Provenance: each value below was estimated by a machine-learned model emulating the named method, and none was calculated or measured. Some random noise has been added.

In the surrogate HSE06 description of the nearest-neighbour configuration of an extra Ta atom on the monolayer and the Se monovacancy in 1L-MoSe₂, the binding energy (separated minus paired, all defects neutral) is about 2.4 eV.
For the pairing energy for neutral pair from neutral constituents (positive = bound) for Nb on Si's site next to O on C's site in 4H-SiC (P63mc), the surrogate HSE06 value is 1.40 eV.
[surrogate HSE06] The binding energy (positive if they attract) (between neutral defects) for C on O's site next to Zn on Zr's site in monoclinic ZrO2 (P21/c) is 3.0 eV.
If you need the E$_{b}$ for neutral pair from neutral constituents (> 0 is attractive) for a carbon atom occupying an arsenic lattice site complexed with interstitial lithium in aluminium arsenide, surrogate HSE06 gives 1.77 eV.
For a system consisting of the P-Mo pair (P_As–Mo_i) in GaAs, the surrogate HSE06 complex binding energy (neutral pair from neutral constituents, positive = bound) is 0.3 eV.
For the N_Sb–Cr_Ga center in zinc-blende gallium antimonide, we find the surrogate HSE06 Eb (positive = bound) for neutral pair from neutral constituents to be 1.2 eV.
For reference, the surrogate HSE06 Eb (neutral pair from neutral constituents, positive if bound) for a nearest-neighbor Ru_B–Mo_i pair in cubic BAs (F-43m, cubic) is about 0.9 eV.
At the surrogate HSE06 level, the pair binding energy (positive means attraction) for neutral defects for a pair made of interstitial carbon and interstitial chromium in 2H-WSe2 is 0.72 eV.
Next is the complex formed by the Fe interstitial and the Cr interstitial in rutile GeO2, where surrogate HSE06 puts the association energy (neutral defects, energy released on pairing) at 0.49 eV.
Method: surrogate HSE06; property: neutral-pair binding energy; structure: In occupying one Mo site and C at a site normally held by Mo in adjacent positions in the 1L-MoS₂ lattice; value: 1.3 eV.
We consider the complex formed by chromium at an interstitial site and iron at an interstitial site in α-quartz GeO2 (P3_121), for which the surrogate HSE06 binding energy of the complex (positive means attraction) for neutral pair from neutral constituents is 1.15 eV.
For reference, the surrogate HSE06 Eb (> 0 is attractive) for neutral defects for Li on Sn's site next to interstitial Au in alpha-SnO (P4/nmm) is 0.9 eV.
For the binding energy E_b (neutral pair from neutral constituents, energy released on pairing) of a pair made of Ba substituting for In and a Pd interstitial (Ba_{In}–Pd_{i}) in bixbyite In2O3 (Ia-3, #206), surrogate HSE06 yields about 2.8 eV.
For a system consisting of Au_i-Cl_i in hafnon (hafnium(IV) silicate), the surrogate HSE06 binding energy (positive if they attract) (between neutral defects) is about 2.24 eV.
At the surrogate HSE06 level, the association energy (neutral pair from neutral constituents, positive if bound) for the $\mathrm{Sc_{Y}}$–$\mathrm{N_{i}}$ center in C-type yttrium oxide is 0.4 eV.
